Learned estimates of DFT results for possibly hypothetical materials.

Formula	Functional	Remark	ΦBn [eV]
TaP(001) contact to MgF2(110), coincidence cell 3	ML-r2SCAN+rVV10 with HSE06 band edges	this method failed a lab check	2.44
Sn(100) contact to InP(110)	ML-r2SCAN+rVV10 with HSE06 band edges	this method failed a lab check	0.46
FeCo(110) contact to hexagonal CuAlO2(10-10)	ML-r2SCAN+rVV10 with HSE06 band edges	this method failed a lab check	1.64
I4/mcm W5Si3(110) on I4/mmm Ca4Bi2O(001), fit 2	ML-r2SCAN+rVV10 with HSE06 band edges	this method failed a lab check	0.62
Zr2InN(0001) contact to CdSnP2(110), coincidence cell 2	ML-r2SCAN+rVV10 with HSE06 band edges	this method failed a lab check	0.21
MgPd(110) contact to Pb2OClF(001)	ML-r2SCAN+rVV10 with HSE06 band edges	this method failed a lab check	0.43
TmMg(110) contact to YTaO4(001)	ML-r2SCAN+rVV10 with HSE06 band edges	this method failed a lab check; 4f levels left out	0.84
Nb5B6(010) contact to SrSe(100), coincidence cell 2	ML-r2SCAN+rVV10 with HSE06 band edges	this method failed a lab check	0.21
NiSi2(110) contact to NaBr(100)	ML-r2SCAN+rVV10 with HSE06 band edges	this method failed a lab check	2.78
I4/mmm NbGa3(001) on R-3m RbLuSe2(0001)	ML-r2SCAN+rVV10 with HSE06 band edges	this method failed a lab check	2.69
WTe2(001) contact to Cs2O(10-14)	ML-r2SCAN+rVV10 with HSE06 band edges	this method failed a lab check	1.71
Au(100) contact to GaBO3(10-11)	ML-r2SCAN+rVV10 with HSE06 band edges	this method failed a lab check	2.48
Rh(111) contact to ScAlO3(110), coincidence cell 3	ML-r2SCAN+rVV10 with HSE06 band edges	this method failed a lab check	3.11
Im-3m Na(100) on P63mc BeO(11-20)	ML-r2SCAN+rVV10 with HSE06 band edges	this method failed a lab check	3.36
P63/mmc Mg(10-11) on C2/c LuNbO4(110)	ML-r2SCAN+rVV10 with HSE06 band edges	this method failed a lab check	0.68
LaSe(100) contact to HfO2(010) [Pbca], coincidence cell 2	ML-r2SCAN+rVV10 with HSE06 band edges	this method failed a lab check	0.95
Ru(0001) contact to Ba2ZrS4(001), coincidence cell 2	ML-r2SCAN+rVV10 with HSE06 band edges	this method failed a lab check	-0.89
Y2BiO2(001) contact to Ag2SiS3(001)	ML-r2SCAN+rVV10 with HSE06 band edges	this method failed a lab check	0.30
Nb4AlC3(0001) contact to BaZnOS(010)	ML-r2SCAN+rVV10 with HSE06 band edges	this method failed a lab check	0.61
CuAl(10-1) contact to La2O2S(0001)	ML-r2SCAN+rVV10 with HSE06 band edges	this method failed a lab check	0.92
Ti2N(110) contact to BaSe3(100)	ML-r2SCAN+rVV10 with HSE06 band edges	this method failed a lab check	0.88
NiSi(111) contact to La2Hf2O7(110)	ML-r2SCAN+rVV10 with HSE06 band edges	this method failed a lab check	2.17
P63/mmc Zr(10-10) on P-3m1 BaZn2Sb2(0001)	ML-r2SCAN+rVV10 with HSE06 band edges	this method failed a lab check	0.11
TiAl(110) contact to Al2Ge2O7(110)	ML-r2SCAN+rVV10 with HSE06 band edges	this method failed a lab check	1.09
Ti2AlN(0001) contact to KH(100)	ML-r2SCAN+rVV10 with HSE06 band edges	this method failed a lab check	0.58
Sc5Si3(10-10) contact to ε-GaSe(0001)	ML-r2SCAN+rVV10 with HSE06 band edges	this method failed a lab check	1.11
tetragonal MoO2(100) contact to trigonal GeO2(10-11)	ML-r2SCAN+rVV10 with HSE06 band edges	this method failed a lab check	1.61
P63/mmc Mg(0001) on Fm-3m CaO(100)	ML-r2SCAN+rVV10 with HSE06 band edges	this method failed a lab check	1.70
R-3m B13C2(01-15) on Cmc21 ZrGeTe4(010)	ML-r2SCAN+rVV10 with HSE06 band edges	this method failed a lab check	0.44
Pm-3m TiIr3(100) on F-43m SiGe(110)	ML-r2SCAN+rVV10 with HSE06 band edges	this method failed a lab check	0.80
WN(0001) contact to HfSiO4(101)	ML-r2SCAN+rVV10 with HSE06 band edges	this method failed a lab check	2.99
HoRh(110) contact to SnS(100)	ML-r2SCAN+rVV10 with HSE06 band edges	this method failed a lab check; 4f levels left out	0.26